Predictions of a model fitted to DFT (not first-principles results):

The (01-12) surface of Y2MnAl3 in R-3m was studied in ML-r2SCAN, where its E_vac − E_F equals 3.54 eV.